Estimates for ideal, clean interfaces

Calculations on ZrTe5(010) on a Bi4O7(010) substrate with ML-estimated r2SCAN+rVV10 (remark: this method failed a lab check: work of separation) yield an ideal work of separation of 0.24 J m-2.